Estimates for ideal, clean interfaces

compound & method & remark & result \\
\hline
aluminium diboride-structured MgB2(10−11)/Ce(001) interface & surrogate r2SCAN+rVV10 & this method has passed no lab check, and failed one on pairs that react & reversible work per unit area to separate the interface into two free surfaces 2.71 J/m² \\
ZrRh3(111) (Pm-3m) covered by Ta(111) (Im-3m) & surrogate r2SCAN+rVV10 & - & work per unit area to separate the interface into two free surfaces 4.63 J/m² \\
AlSb(110) (F-43m) covered by CuInTe2(110) (I-42d) & surrogate r2SCAN+rVV10 & - & work per unit area to separate the interface into two free surfaces 1.23 J/m² \\
SrZrO3(001) (Pnma) covered by YGe(001) (Cmcm) & surrogate r2SCAN+rVV10 & this method failed a lab check: work of separation & work per unit area to separate the interface into two free surfaces 1.41 J/m² \\
CrB(021) (Cmcm) covered by Sb(0001) (R-3m) & surrogate r2SCAN+rVV10 & - & work per unit area to separate the interface into two free surfaces 2.3 J/m² \\
BaSnO3(100) (Pm-3m) covered by KErS2(10-14) (R-3m) & surrogate r2SCAN+rVV10 & - & work per unit area to separate the interface into two free surfaces 1.68 J/m² \\
ScRh3(110) (Pm-3m) covered by TiTc(110) (Pm-3m) & surrogate r2SCAN+rVV10 & - & work per unit area to separate the interface into two free surfaces 4.76 J/m² \\
I-42d CdSnAs2(110) on I-42m Cu2HgSiTe4(110) & surrogate r2SCAN+rVV10 & - & work per unit area to separate the interface into two free surfaces 0.78 J/m² \\